Machine-learning estimates for real and hypothetical materials (not first-principles results)

Crystal & Symmetry & Case & Method & Remark & Result \\
\hline
CuPt₃₀Zn₂₀InGe₄(100) slab & C2/m & - & ML-RPBE & - & adsorption energy of H by RPBE -0.2 eV \\
GaAs₁₋ₓSbₓ (x = 0.1875)/InₓGa₁₋ₓAs (x = 0.4375) heterostructure on a (001) InP substrate & - & - & ML-HSE06 + spin-orbit coupling & this method failed a lab check & hole barrier from the first layer into the second 0.3 eV \\
melt-quenched amorphous Si-B-H-O (35 at.% B, 19 at.% H and 5 at.% O, balance Si, 2.064 g/cc) & - & - & ML-r²SCAN+rVV10 & a learned potential made the glass & Young's modulus 101 GPa \\
Nb₃B₃Se(111) slab & Cmcm & - & ML-DFT (r2SCAN) & - & work function 4.0 eV \\
Zr₂WSe₇ & P1 & - & ML-r²SCAN+rVV10 & - & predicted band gap 0.0 eV \\
melt-quenched amorphous tin aluminum indium oxide (Sn₀.₅₆Al₀.₂₆In₀.₁₈O₁.₇₈) & - & - & ML-r²SCAN+rVV10 & a learned potential made the glass & formation energy -2.1 eV/atom \\
palladium (110)/1L-PbI₂ contact & - & - & ML-r²SCAN+rVV10 & - & unrelaxed work of separation 1.5 J/m² \\
Cu(001) on Ta3N5(110) (pseudobrookite structure) & - & - & ML-r²SCAN+rVV10 with HSE06 band edges & - & electron barrier 0.4 eV \\
P4/mmm MnAl(001) on Fm-3m MgO(100) & - & - & ML-r²SCAN+rVV10 with HSE06 band edges & this method failed a lab check & electron barrier 2.5 eV \\
Sr₃Ca₂La₃Al₂Rh₄(112) slab & I4/mmm & - & ML-DFT (r2SCAN) & - & work function 2.6 eV \\
GaAsO₃ & P-1 & - & ML-r²SCAN+rVV10 & - & hole mass 2.6 m_e \\
Mn₂ZrO₄ & P4₁22 & - & ML-DFT (r2SCAN) & without LO-TO splitting & highest zone-center phonon 652 cm-1 \\
TiSeBr & Pmmn & - & ML-r²SCAN+rVV10 & - & bulk modulus 30 GPa \\
Na₃BaMnN₃ & R32 & - & ML-DFT (r2SCAN) & - & hole mass 6 m_e \\
WAu(001) slab & P4/nmm & - & ML-DFT (r2SCAN) & - & work function 4.7 eV \\
cobalt aluminide/silicon (111) Schottky contact & - & - & ML-r²SCAN with HSE06 band edges & this method failed a lab check & electron barrier 0.5 eV \\
melt-quenched amorphous tellurium yttrium titanium oxide (Te₀.₆₈Y₀.₁₈Ti₀.₁₄O₁.₉₁) & - & - & ML-DFT (r2SCAN) & a learned potential made the glass & formation energy -2.0 eV/atom \\
HgCd₂Te₃ & Cmc2₁ & N_Te center, under the most favorable growth conditions for the defect & ML-r²SCAN+rVV10 with HSE06 band edges & further charges may be stable & formation energy with Fermi level in mid gap 3.7 eV \\
AlIr₂C & P3 & - & ML-DFT (r2SCAN) & - & formation energy -0.3 eV/atom \\
Zr₃Cu₄Si₂/F-terminated diamond (001) Schottky contact & - & - & ML-r²SCAN with HSE06 band edges & this method failed a lab check & electron barrier 0.5 eV \\
In0.4375Al0.5625As/In0.75Al0.25As on InP(001) & - & - & ML-HSE06 + spin-orbit coupling & this method failed a lab check & electron barrier from the first layer into the second -0.4 eV \\
Sr2ScGe2 & P4/mbm & (211) surface & ML-DFT (r2SCAN) & - & work function 3.0 eV \\
Hf₄Th₅N₁₄ & Pca2₁ & - & ML-r²SCANh & - & static dielectric constant 35 \\
a-Y₀.₆Si₀.₄O₁.₇/In₂AsP stack & - & - & ML-r²SCAN with hybrid band edges & a learned potential made the glass; this method failed a lab check & electron barrier 3.5 eV \\
Ag₂PdWSe₄(100) slab & P-42m & - & ML-DFT (r2SCAN) & - & ionization potential 4.3 eV \\
amorphous Se64Ti36 oxynitride with 27% N & - & - & ML-DFT (r2SCAN) & a learned potential made the glass & predicted gap with tail states 1.9 eV \\
Ag₂HgSiSeS₃ & Pc & - & ML-hybrid DFT (HSE06) & - & predicted band gap 1.7 eV \\
MgPaTi₅Co₃ & P2₁ & - & ML-DFT (r2SCAN) & - & bulk modulus 115 GPa \\
amorphous As39Si6O55 & - & - & an ML model of a learned potential & - & density 3.5 g/cm³ \\
lead metastannate/calcium hafnate heterostructure on a (001) SrTiO₃ substrate & - & - & an ML model of a dielectric-dependent hybrid + spin-orbit coupling & this method failed a lab check & hole barrier from the first layer into the second 0.8 eV \\
Zr₃BeB₅ & F-43m & - & ML-DFT (r2SCAN) & - & resistivity at 300 K 10 μΩ cm \\
InₓAl₁₋ₓAs (x = 0.0625)/InₓAl₁₋ₓAs (x = 0.25) heterostructure on a (001) GaAs substrate & - & - & ML-HSE06 + spin-orbit coupling & this method failed a lab check & hole barrier from the first layer into the second -0.2 eV \\